# Properties predicted by machine learning for materials that may not exist (not calculations)

With ML-r2SCAN+rVV10, we obtain for an anosovite-type Ta₃N₅(110)/tetragonal SrAu₂O₄(112) stack (remark: this method failed a lab check) a work of separation of 2.6 J/m^2.
Calculations on a cubic Li₂S(111)/cubic Ca₃SnO(100) stack with ML-r2SCAN+rVV10 (remark: this method failed a lab check) yield a work of separation of 0.7 J/m^2.
Calculations on a hexagonal NdGa₂(10-11)/cubic InP(110) stack with ML-r2SCAN+rVV10 (remark: this method failed a lab check) yield a work of separation of 1.5 J/m^2.
With ML-r2SCAN+rVV10, we obtain for an orthorhombic YGe(010)/monoclinic SrBi₂O₄(100) stack (remark: this method failed a lab check) a work of separation of 0.9 J/m^2.
With ML-r2SCAN+rVV10, we obtain for Pm-3m HoTl(100) on P4/mmm TlAlF4(001) (remark: this method failed a lab check) a work of separation of 1.3 J/m^2.
Calculations on an orthorhombic YCrO₃(100)/orthorhombic TiSi(001) stack with ML-r2SCAN+rVV10 (remark: this method failed a lab check) yield a work of separation of 2.1 J/m^2.
Calculations on Fm-3m KF(100) on Fm-3m Cu(100) with ML-r2SCAN+rVV10 (remark: this method failed a lab check) yield a work of separation of 0.5 J/m^2.
With ML-r2SCAN+rVV10, we obtain for a rhombohedral Bi₃Se₄(0001)/cubic RbF(100) stack (remark: this method failed a lab check) a work of separation of 0.2 J/m^2.
Calculations on P63/m Nb3Te4(10-10) on R-3 Mo3Te4(10-11) with ML-r2SCAN+rVV10 (remark: this method failed a lab check) yield a work of separation of 1.0 J/m^2.
With ML-r2SCAN+rVV10, we obtain for P63mc MgTe(11-20) on P63/mmc Cr2AlC(0001) (remark: this method failed a lab check) a work of separation of 2.1 J/m^2.
With ML-r2SCAN+rVV10, we obtain for a cubic BaTe(100)/hexagonal InN(10-10) stack (remark: this method failed a lab check) a work of separation of 0.9 J/m^2.
With ML-r2SCAN+rVV10, we obtain for a hexagonal TiSe(10-10)/C49 ZrSi₂(021) stack (remark: this method failed a lab check) a work of separation of 1.4 J/m^2.
With ML-r2SCAN+rVV10, we obtain for a rhombohedral ZnGeO₃(0001)/monoclinic In₂Ge₂O₇(110) stack (remark: this method failed a lab check) a work of separation of 1.0 J/m^2.
With ML-r2SCAN+rVV10, we obtain for a Cu₂SiTe₃(010) (Cc)/chalcopyrite MgGeP₂(110) stack (remark: this method failed a lab check) a work of separation of 1.2 J/m^2.
With ML-r2SCAN+rVV10, we obtain for Fm-3m K2O(110) on R-3m SrCN2(11-20) (remark: this method failed a lab check) a work of separation of 0.9 J/m^2.
Calculations on a tetragonal Ba₃SiO₅(112)/cubic LaN(100) stack with ML-r2SCAN+rVV10 (remark: this method failed a lab check) yield a work of separation of 0.8 J/m^2.
With ML-r2SCAN+rVV10, we obtain for Pnnm CuSe2(101) on I4mm Pb2ZrTiO6(110) [perovskite (100)] (remark: this method failed a lab check) a work of separation of 0.6 J/m^2.
Calculations on an orthorhombic CrB(111)/tetragonal Ca₄As₂O(001) stack with ML-r2SCAN+rVV10 (remark: this method failed a lab check) yield a work of separation of 1.3 J/m^2.
Calculations on a tetragonal YSi₂(103)/InSe(0001) (P-6m2) stack with ML-r2SCAN+rVV10 (remark: this method failed a lab check) yield a work of separation of 0.3 J/m^2.
Calculations on Fd-3m HfMo2(110) on Fm-3m ZrO2(110) with ML-r2SCAN+rVV10 (remark: this method failed a lab check) yield a work of separation of 2.7 J/m^2.
With ML-r2SCAN+rVV10, we obtain for a cubic YPd₃(111)/fcc Cu(111) stack, fit 3 (remark: this method failed a lab check) a work of separation of 3.2 J/m^2.
Calculations on P-3m1 Ge2Sb2Te5(0001) on Pnma LaYO3(001) with ML-r2SCAN+rVV10 (remark: this method failed a lab check) yield a work of separation of 0.4 J/m^2.
Calculations on a cubic InSb(111)A/orthorhombic Te₂SO₇(110) stack with ML-r2SCAN+rVV10 (remark: this method failed a lab check) yield a work of separation of 0.7 J/m^2.
With ML-r2SCAN+rVV10, we obtain for a HfO₂(011) (Pbca)/cubic AlP(110) stack (remark: this method failed a lab check) a work of separation of 1.5 J/m^2.
Calculations on an orthorhombic ZrGeTe₄(010)/tetragonal Ga₂Te₅(121) stack with ML-r2SCAN+rVV10 (remark: this method failed a lab check) yield a work of separation of 0.2 J/m^2.
Calculations on an orthorhombic TiSi(110)/body-centered cubic W(110) stack with ML-r2SCAN+rVV10 (remark: this method failed a lab check) yield a work of separation of 4.2 J/m^2.
Calculations on a cubic CdTe(111)B/body-centered cubic W(110) stack with ML-r2SCAN+rVV10 (remark: this method failed a lab check) yield a work of separation of 2.3 J/m^2.
Calculations on a D019 Ti₃Al(0001)/cubic RbF(100) stack with ML-r2SCAN+rVV10 (remark: this method failed a lab check) yield a work of separation of 0.7 J/m^2.
Calculations on a rhombohedral CaGa₂As₂(10-14)/cubic CoGa(110) stack with ML-r2SCAN+rVV10 (remark: this method failed a lab check) yield a work of separation of 1.6 J/m^2.
With ML-r2SCAN+rVV10, we obtain for R-3m KLaO2(10-14) on Fm-3m CaF2(111), fit 2 (remark: this method failed a lab check) a work of separation of 0.5 J/m^2.
With ML-r2SCAN+rVV10, we obtain for a cubic CsF(110)/tetragonal FeNi(001) stack, fit 4 (remark: this method failed a lab check) a work of separation of 0.8 J/m^2.
With ML-r2SCAN+rVV10, we obtain for an orthorhombic Pd₂B(110)/orthorhombic Ag₂BaSnS₄(001) stack (remark: this method failed a lab check) a work of separation of 1.2 J/m^2.